Machine-learning estimates, not calculations

formula	space group	case	theory	remark	charge transition level (+2/0) below the conduction band minimum [eV]
HfO2	Pca21	S on O's site next to Te on O's site	ML-predicted HSE06	shallow levels aren't counted	3.66